Machine-learning estimates for materials that may not exist (not simulated directly):

We ran ML-DFT-r2SCAN on Nb4Fe2Ni2Pd18Pt3 (Pmn2_1) and found that its interband imaginary permittivity ε″ at 1 eV is 52.
We ran ML-DFT-r2SCAN on SrGaAu2 (P4/mmm) and found that its interband imaginary permittivity ε″ at 1 eV is 27.
When Mg2TiAu6 (C2/m) is calculated with ML-DFT-r2SCAN, the interband imaginary permittivity ε″ at 1 eV is 42.
When CaHfCu2Si2 (P-3m1) is calculated with ML-DFT-r2SCAN, the interband imaginary permittivity ε″ at 1 eV is 19.